# Learned estimates of DFT results for real and hypothetical materials (not simulated directly)

When ordered Zn0.4Cd0.6Ag2GeSeS3 in P-1, triclinic is calculated with ML-r2SCAN+rVV10 (remark: without LO-TO splitting), the maximum zone-center phonon frequency (no LO-TO splitting) is 388 cm-1.

We ran ML-r2SCAN+U on Mn7NbOsO11 in P3m1 (remark: without LO-TO splitting) and found that its maximum zone-center phonon frequency (no LO-TO splitting) is 727 cm-1.